Machine-learning estimates for possibly hypothetical materials

We ran ML-DFT-r2SCAN on Ba2InRuO6 in Fm-3m and found that its effective mass (holes) is 2.8 mₑ.
When the (0001) surface of La8C3N in P63mc is calculated with ML-RPBE, the adsorption energy of atomic hydrogen at the GGA-RPBE level is -0.8 eV.
We ran ML-r2SCAN+U on ScCrO4 in I41/amd and found that its shear modulus is 56 GPa.
When AgInGeS4 in I-4 is calculated with ML-DFT-r2SCAN, the effective mass (holes) is 1.7 mₑ.
When amorphous Sn49Al30Zn21 oxide is calculated with ML-r2SCAN+rVV10 (remark: a learned potential made the glass), the E is 133 GPa.
We ran ML-r2SCAN+rVV10 on SnAs2 in Pbam (at 300 K) and found that its isotopically pure lattice thermal conductivity is 8 W/m-K.
When AuNbTe2 in P6_3/mmc is calculated with ML-DFT-HSE06, the estimated electronic band gap is 0.0 eV.
When Si–B–Sr–Ti–O glass (19.7 at.% Si, 8.4 at.% B, 5.1 at.% Sr, 3.3 at.% Ti and 63.6 at.% O) is calculated with ML-DFT-r2SCAN (remark: a learned potential made the glass), the static dielectric constant is 6.0.